ML estimates for known or invented materials (not calculations):

compound; space group; system; theory; remark; result
barium calcium tungsten oxide (Ba₂CaWO₆); P2₁/c; point defect La_Ca; ML-r2SCAN with HSE06 band edges; further charges may be stable; transition level above valence band (+1/0) 3.99 eV
Mg₁₅PtTi₈O₃₂ (100) surface; P1; -; ML-r2SCAN meta-GGA; -; surface energy 1.14 J/m²
2L-CoCl₃; -; -; ML-r2SCAN+rVV10; this method failed a lab check; work of separation 0.208 J/m²
CaTi(BO3)2; R-3; (01-12) surface, from the bulk band edges; ML-HSE06 hybrid DFT; -; ionization potential 8.89 eV
BaCr2SnS5; P-1; -; ML-HSEsol; -; energy of formation -1.17 eV per atom
Pd₃CuGe₄ (104) surface; P4/mmm; -; ML-r2SCAN meta-GGA; -; adsorption energy of H by r2SCAN -0.03 eV
RbKGeSeS₂; C2/m; interstitial potassium diffusion, ion charge: 2, path: the easiest; ML-r2SCAN+rVV10 on a learned potential's paths; -; migration barrier 0.23 eV
Hf5Ti5Ga8As8; C2221; -; ML-r2SCAN+rVV10; -; shear modulus 81 GPa
Al₂O₂Te (103) surface; I4/mmm; -; ML-r2SCAN meta-GGA; -; work function 4.58 eV
Bi(0001) deposited on rock salt-type CaO(001); -; -; ML-r2SCAN+rVV10; this method failed a lab check; work of separation 0.33 J/m²
KNbO₃/AgSb₀.₇₅Ta₀.₂₅O₃ heterojunction on SrSn₀.₂₅Ti₀.₇₅O₃(001); -; -; an ML model of a dielectric-dependent hybrid with spin–orbit coupling; this method failed a lab check; hole barrier from the first layer into the second -0.49 eV
Sr₇Bi₇B₂Sb₇O₃₈; Cm; -; ML-r2SCAN meta-GGA; -; hole mass 4.8 m_e
CuCd₃AlTe₅; P1; -; ML-r2SCAN+rVV10; -; mean electron mass 0.117 electron masses
K₂Li₄O₃; I4/mmm; -; ML-r2SCAN meta-GGA; without LO-TO splitting; top optical phonon 665 cm⁻¹
Rh3TlAl2; P4/mmm; (100) surface; ML-r2SCAN meta-GGA; -; surface energy 1.71 J/m²
In₀.₂₅Al₀.₁₈₇₅Ga₀.₅₆₂₅As/Al₀.₉₃₇₅In₀.₀₆₂₅As heterojunction on GaAs(001); -; -; ML-HSE06 with spin–orbit coupling; this method failed a lab check; electron barrier from the first layer into the second 0.16 eV
interface between AgZn and 4H-SiC(0001̄); -; -; ML-r2SCAN with HSE06 band edges; this method failed a lab check; electron barrier 2.81 eV
amorphous La61Zr23Ti16 oxide; -; -; ML-r2SCAN+rVV10; a learned potential made the glass; Young's modulus 94 GPa
VNi₄Zn₃; P4/mmm; -; ML-r2SCAN meta-GGA; -; bulk modulus 178 GPa
P-6m2 WC(10-11) on Fd-3m Si(110); -; -; ML-r2SCAN+rVV10 with HSE06 band edges; this method failed a lab check; electron barrier 0.59 eV
SrAl₂As₂O₇; R32; -; ML-r2SCAN meta-GGA; -; mean lattice thermal conductivity with one isotope of each element at 300 K by the Boltzmann equation in r2SCAN 4.3 W/(m K)
PdS(110) deposited on Ba₂ZnSb₂(110); -; -; ML-r2SCAN+rVV10; this method failed a lab check; work of separation 1.19 J/m²
CdTeO3; Pbca; (010) surface; ML-r2SCAN meta-GGA; -; ionization potential 6.48 eV
Ti2VPC; Pnma; (100) surface; ML-r2SCAN meta-GGA; -; work function 3.95 eV